Surrogate-model predictions for real and hypothetical materials (not calculations)

ML-r2SCAN meta-GGA run on ordered Y2Se0.5S2.5 [C2/m, monoclinic], (201)-oriented surface finished: predicted surface band gap = 0.65 eV
ML-r2SCAN meta-GGA run on Ac2Ag6B3LaS4Te8 [P1, triclinic] finished: electronic band gap at the r2SCAN level without SOC = 1.24 eV